Q: What does ML-r2SCAN+rVV10 give for Ti0.56Al0.42W0.02O1.81 glass (remark: a learned potential made the glass)?
A: The modulus of elasticity is 137 GPa.

Task: estimate the ML-r2SCAN with hybrid band edges result for the a-La0.6Ba0.4O1.3/germanium interface (remark: a learned potential made the glass; this method failed a lab check).
Answer: conduction band offset (CBO, La0.6Ba0.4O1.3 relative to Ge) 2.23 eV

Task: estimate the ML-r²SCAN result for the (10-12) surface of Ag5Si3 [P63/mcm].
Answer: γ_surf 0.63 J m⁻²

Task: estimate the ML-HSE06+SOC result for the AlSb0.8125As0.1875/aluminum antimonide heterojunction, strained to GaSb (110) (remark: this method failed a lab check).
Answer: conduction-band offset (AlSb minus AlAs0.1875Sb0.8125) 0.02 eV